Surrogate-model predictions

Within ML-estimated HSE06, Ti on Ga's site next to Zn on Ga's site in cubic GaAs is found to have a pair binding energy at total charge -1 of 0.04 eV.
One F atom in place of a host O atom immediately neighbouring Na substituting for Al in α-Al2O3 (R-3c) was studied in ML-HSE06, where its binding energy (attraction positive) for F_O(+1) + Na_Al(0) → F_O–Na_Al(+1) equals 0.96 eV.
Be on Ce's site next to Be on Ce's site in ceria (CeO2) (Fm-3m) was studied in ML-estimated HSE06, where its binding energy of the neutral pair equals 1.41 eV.
The nearest-neighbour configuration of a single As atom replacing N and Li occupying one Al site in wurtzite AlN (P63mc) was studied in ML-estimated HSE06, where its Fermi-level-dependent binding energy at the conduction band's bottom equals 0.43 eV.
A vanadium dopant on a Si site adjacent to a Ga dopant on a Si site in 4H-carborundum was studied in ML-predicted HSE06 hybrid DFT, where its complex binding energy for neutral defects (energy released on pairing) equals 1.47 eV.
Within ML-predicted HSE06, one Cu atom in an interstitial position immediately neighbouring the As-on-Si substitution in α-quartz SiO2 is found to have a complex binding energy for total charge +2 of -1.22 eV.
Within ML-predicted HSE06, a complex of Al in place of one La atom and Sn at a La site in hexagonal La2O3 is found to have a binding energy for Al_La(0) + Sn_La(+1) → Al_La–Sn_La(+1) of 0.29 eV.
The Cu_i-O_i complex in baddeleyite-type HfO2 was studied in ML-predicted HSE06, where its binding energy with the Fermi level at the host's own trapped hole's level equals -1.27 eV.
Within surrogate HSE06, a Sn atom occupying a B site beside a Sb atom occupying a B site in bulk hexagonal BN is found to have an energy lowering upon pairing, Sb_B(+1) + Sn_B(+1) → Sb_B–Sn_B(+2) of -0.75 eV.
Within ML-estimated HSE06, Sn on Ga's site next to interstitial Ni in wurtzite GaN is found to have a binding energy (positive if they attract) (Fermi level at the conduction band's bottom) of 0.05 eV.
Within estimated HSE06, the Ca_In-F_P pair in zinc-blende InP (F-43m) is found to have a binding energy (attraction positive) for Ca_In(-1) + F_P(+1) → Ca_In–F_P(0) of 1.22 eV.
The Pd_Si substitutional defect with Cl at an interstitial site as its nearest neighbour in diamond cubic Si was studied in ML-HSE06, where its energy lowering upon pairing, Pd_Si(-1) + Cl_i(+1) → Pd_Si–Cl_i(0) equals 1.25 eV.
Li on In's site next to Zr on In's site in bixbyite In2O3 was studied in estimated HSE06, where its fixed-charge binding energy for Li_In(-2) + Zr_In(+1) → Li_In–Zr_In(-1) equals 1.04 eV.
A single N interstitial with Hf substituting for Ga as its nearest neighbour in zinc-blende GaP was studied in estimated HSE06, where its energy gain upon Hf_Ga(+1) + N_i(-1) → Hf_Ga–N_i(0) equals 1.01 eV.
Within ML-estimated HSE06, the nearest-neighbour pair of a single Nb atom replacing Sn and Cl on the O sublattice in rutile SnO2 is found to have a E_B (neutral) of -0.37 eV.
The Mn_Zn-Sc_Zn pair in wurtzite ZnO was studied in estimated HSE06, where its binding energy of the +2 complex equals -0.35 eV.
A nearest-neighbor pair of a F_i interstitial and Ba in place of one Ga atom in zinc-blende GaSb was studied in ML-predicted HSE06, where its pair binding energy for a Fermi level at the valence band's top equals 0.62 eV.
Within ML-estimated HSE06, Ca on Cd's site next to In on Cd's site in cubic CdTe is found to have a binding energy with the Fermi level at the conduction band's bottom of 0.04 eV.
Within ML-predicted HSE06, Fe substituting for Ga immediately neighbouring Sr occupying one Ga site in β-Ga2O3 is found to have a binding energy of the neutral pair of 0.52 eV.
A complex of the Sb_W substitutional defect and Al substituting for W at nearest-neighbour separation in 2H-WS2 was studied in estimated HSE06, where its reaction energy gain for Al_W(-1) + Sb_W(-1) + h⁺ → Al_W–Sb_W(-1) equals -0.09 eV.
Within ML-estimated HSE06, a complex of silicon in place of one zinc atom and a chlorine atom at an interstitial site in zinc-blende ZnSe is found to have a binding energy of the pair in charge state +1 of 1.05 eV.
The nearest-neighbour configuration of an interstitial Cu atom and Sc substituting for Ga in In0.5Ga0.5As, with In and Ga in alternate (001) planes (the real alloy is mostly random) was studied in ML-HSE06, where its binding energy of the complex formed via Sc_Ga(0) + Cu_i(+1) → Sc_Ga–Cu_i(+1) equals 0.15 eV.
A nearest-neighbor pair of interstitial H and Be on the Zr site in monoclinic ZrO2 (P21/c) was studied in ML-estimated HSE06, where its pair binding energy at total charge -3 equals 0.06 eV.
Within estimated HSE06, interstitial F beside interstitial Cr in bulk 2H-MoS2 is found to have an association energy for Cr_i(+1) + F_i(-1) → Cr_i–F_i(0) of 0.58 eV.
One P atom in place of a host O atom in the first coordination shell of substitutional Ba on the Zn site in crystalline InGaZnO4, with Ga and Zn ordered in rows was studied in estimated HSE06, where its energy released by the reaction Ba_Zn(0) + P_O(+1) → Ba_Zn–P_O(+1) equals 0.55 eV.
A La atom occupying a Zr site beside Cu substituting for Hf in Hf0.5Zr0.5O2 in hafnia's polar orthorhombic form, with Hf and Zr in alternate (001) planes was studied in estimated HSE06, where its binding energy (attraction positive) for Cu_Hf(+1) + La_Zr(0) → Cu_Hf–La_Zr(+1) equals 1.33 eV.
Zn on Ge's site next to interstitial Na in hexagonal GeO2 was studied in ML-HSE06, where its complex binding energy, Zn_Ge(-2) + Na_i(+1) → Zn_Ge–Na_i(-1) equals 2.13 eV.
Within ML-HSE06, the Li_i-N_i complex in cubic Y2O3 is found to have a binding energy (positive if they attract) (Li_i(+1) + N_i(0) → Li_i–N_i(+1)) of 0.18 eV.
The Si_N substitutional defect and a single S atom replacing N side by side in beta-Si3N4 (P63/m) was studied in surrogate HSE06, where its binding energy for all-neutral constituents equals 2.7 eV.
Within ML-HSE06, a Hf atom occupying a Ca site paired with substitutional Nb on the Ca sublattice in fluorite CaF2 is found to have a binding energy with pair and constituents neutral of 0.92 eV.
Within ML-HSE06, N on O's site next to interstitial Cl in sinoite (Si2N2O) is found to have a binding energy of the neutral pair of 2.59 eV.
A complex of Be in place of one C atom and Se at a C site in diamond was studied in estimated HSE06, where its energy gain upon Be_C(-2) + Se_C(+2) → Be_C–Se_C(0) equals 5.42 eV.